Machine-learning estimates, not calculations

According to surrogate HSE06, Be on Hf's site next to interstitial O in HfZrO4 (Pc) (an ordered alloy) has a binding energy (positive if they attract) (Be_Hf(-2) + O_i(0) → Be_Hf–O_i(-2)) of 0.91 eV. According to ML-estimated HSE06, Na on Ga's site next to a vacancy of Ga in wurtzite GaN (P63mc) has a binding energy (positive if they attract) (between neutral defects) of 2.47 eV.